Machine-learning estimates, not calculations

ML-r2SCAN+rVV10 run on hexagonal Co(0001)/D0a TaNi3(100) finished: work of separation = 4.56 J/m²
ML-r2SCAN+rVV10 run on body-centered tetragonal In(110)/orthorhombic MgSiN2(100) (remark: this method failed a lab check: work of separation) finished: work of separation = 1.14 J/m²